Machine-learning estimates, not calculations

{"formula": "monoclinic hafnium oxide", "case": "Lu atom occupying a Hf lattice site next to a Cd atom occupying a Hf lattice site", "xc": "ML-predicted HSE06", "pair binding energy (Fermi energy at mid-gap, energy released on pairing) [eV]": -0.33}
{"formula": "antiferrodistortive strontium titanate", "case": "Sc atom occupying a Ti lattice site next to a C atom occupying an O lattice site", "xc": "ML-estimated HSE06", "pair binding energy (C(O)′ + Sc(Ti)′ → (C(O)-Sc(Ti))′′, energy released on pairing) [eV]": -0.33}